At the ML-r2SCAN meta-GGA level, the tetragonal FO4Sr2V (100) surface (I4_1/amd, No. 141) shows a specific surface energy of 0.59 J/m^2.